Output of a DFT surrogate for real and hypothetical materials

GaAs0.375Sb0.625/AlP on InP(001)
functional: ML-HSE06 with spin–orbit coupling
remark: this method failed a lab check
electron barrier from the first layer into the second: -0.3 eV

junction between InAlAs (In content 56.25%) and HgZnSe (Hg content 31.25%) (substrate: InP(001))
functional: ML-HSE06 with spin–orbit coupling
remark: this method failed a lab check
electron barrier from the first layer into the second: -0.4 eV

junction between In0.125Al0.8125Ga0.0625As and Al0.875Ga0.125As0.3125P0.6875 (substrate: Ge0.875Sn0.125(110))
functional: ML-HSE06 with spin–orbit coupling
remark: this method failed a lab check
electron barrier from the first layer into the second: -0.3 eV

junction between In0.0625Al0.6875Ga0.25Sb and InGaSb (In content 75%) (substrate: InP0.6875Sb0.3125(001))
functional: ML-HSE06 with spin–orbit coupling
remark: this method failed a lab check
electron barrier from the first layer into the second: -0.6 eV